Surrogate-model predictions

We ran ML-r²SCAN+rVV10 on the SiC(10−10) (4H type)/V(110) interface (remark: this method failed its lab check) and found that its work of separation is 4.53 J/m².
When a CoGa(110) (Pm-3m)/Ca3BiN(110) (Pm-3m) stack is calculated with ML-r²SCAN+rVV10 (remark: this method failed a lab check: work of separation), the work of separation is 1.17 J/m².
We ran ML-r²SCAN+rVV10 on a BaSe(100) (Fm-3m)/GeTe(11-20) (R3m) stack and found that its work of separation is 0.42 J/m².
We ran ML-r²SCAN+rVV10 on a TaO2(110) (P4_2/mnm)/Pt3Ge(101) (I4/mcm) stack and found that its work of separation is 1.66 J/m².
When Pm-3m MgPd(110) on Pm-3m LuMg(100) is calculated with ML-r²SCAN+rVV10, the work of separation is 2.65 J/m².
We ran ML-r²SCAN+rVV10 on a V2C(010) (Pbcn)/TiRe(111) (Pm-3m) stack and found that its work of separation is 5.86 J/m².
When Imm2 Cu2SnTe3(101) on P-3m1 PtSe2(0001) is calculated with ML-r²SCAN+rVV10, the work of separation is 0.46 J/m².
When a ZrIr3(111) (Pm-3m)/Ba2MgWO6(111) (Fm-3m) stack is calculated with ML-r²SCAN+rVV10 (remark: this method failed a lab check: work of separation), the work of separation is 1.8 J/m².
We ran ML-r²SCAN+rVV10 on an YZn(110) (Pm-3m)/ZnO2H2(001) (P2_12_12_1) stack (remark: this method failed a lab check: work of separation) and found that its work of separation is 2.16 J/m².
We ran ML-r²SCAN+rVV10 on a Rh(111) (Fm-3m)/BiOF(001) (P4/nmm) stack (remark: this method failed a lab check: work of separation) and found that its work of separation is 0.79 J/m².
We ran ML-r²SCAN+rVV10 on a FeAs2(010) (Pnnm)/BiAlO3(11-20) (R3c) stack and found that its work of separation is 1.17 J/m².
We ran ML-r²SCAN+rVV10 on a Fe(110) (Im-3m)/CdSnP2(100) (I-42d) stack (remark: this method failed a lab check: work of separation) and found that its work of separation is 2.45 J/m².
When a LaCu2(0001) (P6/mmm)/NbB2(10-11) (P6/mmm) stack is calculated with ML-r²SCAN+rVV10, the work of separation is 2.83 J/m².
We ran ML-r²SCAN+rVV10 on a NbN(100) (Fm-3m)/YP(100) (Fm-3m) stack and found that its work of separation is 1.35 J/m².
We ran ML-r²SCAN+rVV10 on a ScNi2(111) (Fd-3m)/Li(110) (Im-3m) stack and found that its work of separation is 2.17 J/m².
We ran ML-r²SCAN+rVV10 on a TaAs(001) (I4_1md)/WP2(010) (Cmc2_1) stack and found that its work of separation is 3.61 J/m².
When Fm-3m BaF2(111) on F-43m ZnS(100) is calculated with ML-r²SCAN+rVV10, the work of separation is 0.7 J/m².
When a Ta3Al2C(100) (P4_132)/ZrRu(100) (Pm-3m) stack is calculated with ML-r²SCAN+rVV10, the work of separation is 5.6 J/m².
When P63/mmc Mg(0001) on R-3c Ni3C(01-12) is calculated with ML-r²SCAN+rVV10, the work of separation is 2.89 J/m².
When P42/mnm TaO2(110) on P63/mmc Tb(10-10) is calculated with ML-r²SCAN+rVV10, the work of separation is 3.29 J/m².
When a Sc2Te3(001) (Fddd)/BaZrO3(110) (Pm-3m) stack is calculated with ML-r²SCAN+rVV10, the work of separation is 1.48 J/m².
We ran ML-r²SCAN+rVV10 on the B-terminated aluminium diboride-structured MgB2(0001)/K(110) interface (remark: this method has passed no lab check, and failed one on pairs that react) and found that its work of separation is 1.73 J/m².
When a ZrO2(100) (P4_2/nmc)/HfS3(001) (P2_1/m) stack is calculated with ML-r²SCAN+rVV10, the work of separation is 0.62 J/m².
When P63/mmc MoS2(0001) on P4/nmm SrTiN2(001) is calculated with ML-r²SCAN+rVV10, the work of separation is 0.65 J/m².
We ran ML-r²SCAN+rVV10 on a CaSe(100) (Fm-3m)/Sr3P4(100) (Fdd2) stack and found that its work of separation is 0.47 J/m².
When P-6m2 NbN(10-10) on Cmcm CaPtO3(110) is calculated with ML-r²SCAN+rVV10 (remark: this method failed a lab check: work of separation), the work of separation is 2.53 J/m².
When a Ni3Si(110) (Pm-3m)/Ge(111) (Fd-3m) stack is calculated with ML-r²SCAN+rVV10 (remark: this method failed a lab check: work of separation), the work of separation is 3.33 J/m².
When a PtGe2(110) (Pnnm)/AlF3(10-14) (R-3c) stack is calculated with ML-r²SCAN+rVV10 (remark: this method failed a lab check: work of separation), the work of separation is 0.3 J/m².
When the orthorhombic perovskite-structured SrHfO3(001)/K(110) interface is calculated with ML-r²SCAN+rVV10 (remark: this method failed a lab check: a work of adhesion's change between two substrates), the work of separation is 0.57 J/m².
When Pm-3m LaB6(111) on P-3m1 NiTe2(0001) is calculated with ML-r²SCAN+rVV10, the work of separation is 0.7 J/m².
When a Hf2N2S(0001) (P-3m1)/CsCuO(110) (Cmcm) stack is calculated with ML-r²SCAN+rVV10, the work of separation is 0.4 J/m².
When a Co(111) (Fm-3m)/HfZrO4(001) (P2_1) [ferroelectric hafnia (100)] stack is calculated with ML-r²SCAN+rVV10 (remark: this method failed a lab check: work of separation), the work of separation is 1.52 J/m².